crystal  symmetry  theory  formation energy per atom [eV atom⁻¹]
Na2Pt3Zn  R-3m  ML-r2SCAN meta-GGA  -0.5